The (110) surface plane of Li2ScAsS4 in I-42m was studied in ML-DFT-r2SCAN, where its surface formation energy equals 0.32 J m-2. Within ML-DFT-r2SCAN, the (100) surface plane of S20Os7Cu3 in Amm2 is found to have a surface formation energy of 0.83 J m-2.